Estimated by a model fitted to DFT

* MgO(100) [Fm3̄m] deposited on TlBiS₂(101̄4) [R3̄m]: surrogate r2SCAN+rVV10 separation work 0.5 J m-2
* KErS₂(101̄4) [R3̄m] deposited on SrTiO₃(110) [Pm3̄m]: surrogate r2SCAN+rVV10 separation work 0.7 J m-2
* MgTe₂O₅(001) [Pbcn] deposited on LiOH(001) [P4/nmm]: surrogate r2SCAN+rVV10 separation work 0.2 J m-2
* Sc₂C(0001) [P3̄m1] deposited on BaGeO₃(001) [P2₁2₁2₁]: surrogate r2SCAN+rVV10 (remark: this method failed a lab check: work of separation) separation work 1.1 J m-2
* I222 Ag2BaSnS4(001) on I41/a CaWO4(112): surrogate r2SCAN+rVV10 separation work 0.8 J m-2
* Te₂SO₇(110) [Pmn2₁] deposited on AlTaO₄(001) [Pbcn]: surrogate r2SCAN+rVV10 separation work 0.7 J m-2
* Pt₂Si(101) [I4/mmm] deposited on BaZnOS(011) [Cmcm]: surrogate r2SCAN+rVV10 (remark: this method failed a lab check: work of separation) separation work 1.2 J m-2
* ZrTe(112̄0) [P6̄m2] deposited on Ca₃SiO(110) [Pnma]: surrogate r2SCAN+rVV10 (remark: this method failed a lab check: work of separation) separation work 1.3 J m-2
* Cd(0001) on TaSi2(10−11) (C40 structure): surrogate r2SCAN+rVV10 (remark: this method has passed no lab check, and failed one on pairs that react) ideal work of separation (W_sep) 1.6 J m-2
* MnIr(110) [P4/mmm] deposited on Mo₃Ge(111) [Pm3̄n]: surrogate r2SCAN+rVV10 separation work 4.4 J m-2
* I4/mcm Mo2B(211) on Pm-3m MgAu(100): surrogate r2SCAN+rVV10 separation work 2.7 J m-2
* Co(101̄0) [P6₃/mmc] deposited on BaSnO₃(100) [Pm3̄m]: surrogate r2SCAN+rVV10 (remark: this method failed a lab check: work of separation) separation work 2.1 J m-2
* CdS(110) [F4̄3m] deposited on DyCl₃(010) [Cmcm]: surrogate r2SCAN+rVV10 separation work 0.2 J m-2
* Au(111)–MgAl₂O₄(001) interface: surrogate r2SCAN+rVV10 (remark: this method failed a lab check: a work of adhesion's change between two substrates) ideal work of separation (W_sep) 0.7 J m-2
* Dy(101̄0) [P6₃/mmc] deposited on K₂Se(111) [Fm3̄m]: surrogate r2SCAN+rVV10 (remark: this method failed a lab check: work of separation) separation work 0.5 J m-2
* P63/mcm Ta5N6(0001) on P6/mmm YCo5(0001): surrogate r2SCAN+rVV10 separation work 4.2 J m-2
* LaPb₃(110) [Pm3̄m] deposited on Nb₅Ge₃(110) [I4/mcm]: surrogate r2SCAN+rVV10 separation work 2.3 J m-2
* P63/mmc C(0001) on Fm-3m Co(100): surrogate r2SCAN+rVV10 separation work 0.7 J m-2
* Li(110)–ZnGa₂O₄(001) interface: surrogate r2SCAN+rVV10 (remark: this method failed a lab check: a work of adhesion's change between two substrates) ideal work of separation (W_sep) 2.1 J m-2
* TiSe₂(0001) [P3̄m1] deposited on Ba₂TiO₄(010) [P2₁/c]: surrogate r2SCAN+rVV10 (remark: this method failed a lab check: work of separation) separation work 0.4 J m-2
* Fd-3m Si(100) on Cmcm Sr2Ta2O7(010): surrogate r2SCAN+rVV10 separation work 0.9 J m-2
* ThRh₃(111) [Pm3̄m] deposited on Ti₂Se(010) [Pnnm]: surrogate r2SCAN+rVV10 separation work 3.4 J m-2
* CoSn₂(100) [I4/mcm] deposited on Ti₄O₅(100) [I4/m]: surrogate r2SCAN+rVV10 separation work 1.8 J m-2
* La(111)–PtSi(111) interface: surrogate r2SCAN+rVV10 (remark: this method has passed no lab check, and failed one on pairs that react) ideal work of separation (W_sep) 3.1 J m-2